{"compound": "AlNi₅Te₂", "space_group": "I4/mmm, #139", "method": "ML-PBEsol", "formation energy [eV/atom]": -0.35}
{"compound": "Os₅Tm₁₂C₁₅", "space_group": "P6̄2m, #189", "method": "ML-r2SCAN", "bulk modulus K [GPa]": 157}